Every entry in this file is a machine-learned estimate of what the listed functional would return, not a calculated or measured result. Some random noise has been added.

The relaxed work of separation that surrogate r2SCAN assigns to Sb(0001) on A-type sesquioxide-type La2O3(0001) with 5.8e14 C atoms per square centimetre between them (remark: not checked against measurements) is about 0.2 J/m².
Surrogate r2SCAN relaxed work of separation (impurity left on the energetically preferred surface) for the Cd(0001)/rhenium diboride-type ReB2(10-10) boundary decorated with an amount of S equivalent to 0.92 ML (remark: not checked against measurements): about 0.5 J/m².
Evaluating the relaxed work of adhesion for Au(001) in contact with GeO2(100) (rutile structure) across an interface containing 1.1e15 atoms/cm² of F (remark: this method failed a lab check: a work of adhesion's change between two substrates) with surrogate r2SCAN+rVV10 gives 0.9 J/m2.
Next is a film of Tl(0001) on Pd2Si(0001) (Fe2P structure) with 1.1e15 atoms/cm² of F at the interface (remark: not checked against measurements), where surrogate r2SCAN puts the film-substrate work of separation (including relaxation, with the impurity remaining on the surface where it is more stable) at 0.58 J/m².
The short answer is that the surrogate r2SCAN interfacial work of separation (both surfaces relaxed, impurity retained by the one that binds it more strongly) for Tl(0001) on BaWO4(001) (scheelite structure) with 4.8 S atoms per square nanometre where the two meet (remark: not checked against measurements) is about 0.20 J/m².
For Cu(001) on ZrO2-ended BaZrO3(001) (cubic perovskite structure) with 2.3e14 atoms/cm² of B trapped beneath the film (remark: this method failed a lab check: a work of adhesion's change between two substrates), the relaxed separation energy per unit area at the surrogate r2SCAN+rVV10 level of theory is 1.4 J/m².
[surrogate r2SCAN+rVV10] The relaxed interfacial work of separation for Be(0001) on MgF2(101) (rutile structure) with 7.9e14 atoms/cm² of F where the two meet (remark: this method failed a lab check: a work of adhesion's change between two substrates) is about 0.5 J/m2.
Surrogate r2SCAN+rVV10 | Sn(100) on Pd2Si(10-11) (Fe2P structure) with 6.3 atoms of Cl per square nanometre where the two meet (remark: this method has passed no lab check, and failed one on pairs that react) | relaxed separation work (lower of the values for leaving the impurity on the film or on the substrate) | 0.56 J/m²
For a film of Pd(001) on C-ended WC(0001) (tungsten carbide structure) with 9.1e14 C atoms per square centimetre at the interface (remark: not checked against measurements), the surrogate r2SCAN separation energy per unit area (after relaxation, impurity kept on the side that minimizes the energy) is 2.44 J/m2.
For W2C(111) (ζ-Fe2N structure) covered first with Cr at an areal density of 11.5 nm^-2 and then with Sc(0001) (remark: not checked against measurements), the relaxed work of separation (impurity left on the energetically preferred surface) expected from surrogate r2SCAN is 4.04 J/m².
The surrogate r2SCAN data give the impurity-modified work of separation for fluorite-type CoSi2(111) covered first with Al at 1.42 monolayer coverage and then with Sn(100) (remark: not checked against measurements) as 0.9 J/m².
At the surrogate r2SCAN+rVV10 level, the relaxed work of separation for Y2SiO5(-111) (X2 oxyorthosilicate structure) coated with Ni(111), with 2.6 Cr atoms per square nanometre at the boundary (remark: this method failed a lab check: a work of adhesion's change between two substrates) is 2.2 J/m².
For Cu(111) deposited over Cl impurities at 4.8e14 cm⁻² on Ni2Si(210) (Co2Si structure) (remark: not checked against measurements), the surrogate r2SCAN impurity-modified work of separation is 0.2 J/m2.
Surrogate r2SCAN puts the work of separation after relaxation for the Au(111)/Mo-ended CuAl2-type Mo2B(001) junction incorporating 9.8e14 B atoms per square centimetre (remark: not checked against measurements) at 2.1 J/m².
Based on surrogate r2SCAN, the work of adhesion (energy per area to part the interface into relaxed surfaces, leaving the impurity where the energy is lower) for the Sn(100)-on-β-gallia-type Al2O3(100) interface carrying 9.2e14 atoms/cm² of H (remark: not checked against measurements) is estimated at 0.06 J/m².
Checked the surrogate r2SCAN work of adhesion (energy per area to part the interface into relaxed surfaces, leaving the impurity where the energy is lower) for a layer of In(101) on a substrate of Al-ended γ-LiAlO2-type LiAlO2(101) with P at 3.6 atoms per nm² sandwiched between them (remark: not checked against measurements) and got about 1.3 J/m².
